Machine-learning estimates, not calculations

[ML-predicted HSE06] orthorhombic Si2N2O, Cl substituting for N and C occupying one O site side by side (remark: shallow levels aren't counted): +1/0 level relative to the VBM = 2.82 eV
[ML-predicted HSE06] beta-Si3N4 [P63/m], Sn on Si's site next to interstitial Fe (remark: shallow levels aren't counted): transition level above valence band (-1/-2) = 4.39 eV